# Values estimated by a neural network for known or invented materials (not first-principles results)

With ML-r²SCAN+rVV10, we obtain for the (100) surface of YSc3Zr2 in Cmcm a surface energy of 1.36 J/m2.
Calculations on the (210) surface of Al31InN32 in P-43m with ML-r2SCAN yield a surface energy of 2.84 J/m2.